| Compound | Symmetry | Method | Size of the spin polarisation at Fermi level [%] |
|---|---|---|---|
| La2CoCuSi2Zr2 | P-4m2, no. 115 | ML-PBEsol | 1.7 |